crystal  space group  theory  Debye temperature of the mean phonon frequency [K]
ScBiO4  I41md  ML-r²SCAN+U  658